Rough figures, taken from calculations and perturbed at random.

Using approximate r²SCAN with HSE06 band edges, we find that the hole injection barrier for V in contact with β-Ga<sub>2</sub>O<sub>3</sub> (100) (remark: this method failed its lab check) is 4.21 eV.
The approximate r²SCAN+rVV10 with HSE06 band edges data give the hole injection barrier for PrNbO<sub>4</sub> (010) (C2/c) contacted by Ta (110) (Im-3m) (remark: this method failed a lab check: a barrier's change between two metals on one substrate; 4f levels left out) as about 4.87 eV.
The predicted hole injection barrier for Mo on O-terminated diamond(111) (remark: this method failed its lab check), using approximate r²SCAN with HSE06 band edges, is about 2.15 eV.
For reference, the approximate r²SCAN with HSE06 band edges hole injection barrier for Pt<sub>2</sub>Si in contact with GaSb (100) (remark: this method failed a lab check: a barrier's change between two contacts on one III–V crystal; this method failed a lab check: a barrier's change between two nitrides or other such compounds on Si or Ge) is about 0.16 eV.
For a system consisting of GdInO<sub>3</sub> (10-10) (P6<sub>3</sub>cm) contacted by TbTe (100) (Fm-3m) (remark: this method failed a lab check: a barrier's change between two metals on one substrate; 4f levels left out), the approximate r²SCAN+rVV10 with HSE06 band edges hole injection barrier is about 3.60 eV.
If approximate r²SCAN+rVV10 with HSE06 band edges is used for P63/mmc Os(10-10) on P63mc CdSe(10-10) (remark: this method failed a lab check: a barrier's change between two metals on one substrate), the resulting hole injection barrier is 2.13 eV.
The predicted hole injection barrier for La<sub>4</sub>Rh<sub>3</sub> in contact with InAs (100) (remark: this method failed its lab check), using approximate r²SCAN with HSE06 band edges, is 1.2 eV.
Evaluating the hole injection barrier for BiPO<sub>4</sub> (10-10) (P3<sub>1</sub>21) contacted by AuZn (110) (Pm-3m) (remark: this method failed a lab check: a barrier's change between two metals on one substrate) with approximate r²SCAN+rVV10 with HSE06 band edges gives 3.59 eV.
For a system consisting of Fe<sub>3</sub>Ge in contact with 6H-SiC (000-1) (remark: this method failed its lab check), the approximate r²SCAN with HSE06 band edges hole injection barrier is 2.09 eV.
If approximate r²SCAN+rVV10 with HSE06 band edges is used for R-3m Bi(0001) on Pnma MoO3(100) (remark: this method failed a lab check: a barrier's change between two metals on one substrate), the resulting hole injection barrier is about 2.3 eV.
Q: What is the approximate r²SCAN+rVV10 with HSE06 band edges hole injection barrier for YOF (0001) (R-3m) contacted by Nb<sub>3</sub>Ge (111) (Pm-3n) (remark: this method failed a lab check: a barrier's change between two metals on one substrate)? A: 4.87 eV.
We consider LaBO<sub>3</sub> (011) (Pnma) contacted by Sn (100) (I4<sub>1</sub>/amd) (remark: this method failed a lab check: a barrier's change between two metals on one substrate), for which the approximate r²SCAN+rVV10 with HSE06 band edges hole injection barrier is about 2.93 eV.
According to approximate r²SCAN+rVV10 with HSE06 band edges, the hole injection barrier for ZnIn<sub>2</sub>Te<sub>4</sub> (100) (I-4) contacted by ErAs (100) (Fm-3m) (remark: this method failed a lab check: a barrier's change between two metals on one substrate; 4f levels left out) equals 0.81 eV.
The hole injection barrier obtained with approximate r²SCAN with HSE06 band edges for crystalline AgW/amorphous Al<sub>2</sub>O<sub>3</sub>, interfacial oxygen 4.5 nm⁻² (remark: a learned potential made the glass; doubtful) is 3.59 eV.
We consider Er in contact with AlP (001) (remark: this method failed a lab check: a barrier's change between two contacts on one III–V crystal; this method failed a lab check: a barrier's change between two nitrides or other such compounds on Si or Ge; 4f levels left out), for which the approximate r²SCAN with HSE06 band edges hole injection barrier is 1.58 eV.
The predicted hole injection barrier for Cu on 3C-SiC(001) (remark: this method failed its lab check), using approximate r²SCAN with HSE06 band edges, is about 1.70 eV.
The approximate r²SCAN+rVV10 with HSE06 band edges value of the hole injection barrier for Fm-3m Ni(111) on R-3m RbNdS2(0001) (remark: this method failed a lab check: a barrier's change between two metals on one substrate; 4f levels left out) is 0.44 eV.
As for 1L MoTe<sub>2</sub> in contact with Rh (110) (remark: this method failed a lab check: a barrier's change between two contacts, against spectra), the hole injection barrier with approximate r²SCAN+rVV10 with HSE06 band edges comes out at about 0.6 eV.
